Estimates for ideal, clean interfaces

formula; theory; remark; work of separation [J/m²]
Fd-3m ZrW2(110) on Fm-3m LiBr(110); ML-estimated r²SCAN+rVV10; this method failed a lab check: work of separation; 1
P63/mmc Zr2InN(0001) on P6/mmm YCo5(0001); ML-estimated r²SCAN+rVV10; -; 4.7
monazite-structured lanthanum phosphate (001) with a cerium(001) overlayer; ML-estimated r²SCAN+rVV10; this method failed a lab check: a work of adhesion's change between two substrates; 1.2
palladium monotelluride (10-10) on an AlGaAs2(001) [zincblende (100)] substrate; ML-estimated r²SCAN+rVV10; this method failed a lab check: work of separation; 0.7
aluminum arsenide (100) on a germanium(100) substrate; ML-estimated r²SCAN+rVV10; -; 1.8
hexagonal zinc sulfide (10-10) on a GST(0001) substrate; ML-estimated r²SCAN+rVV10; -; 0.3
trichromium silicide (111) on a niobium-tin(111) substrate; ML-estimated r²SCAN+rVV10; -; 4.6
C40-structured tantalum disilicide (10−11) with a gold(001) overlayer; ML-estimated r²SCAN+rVV10; this method has passed no lab check, and failed one on pairs that react; 2.9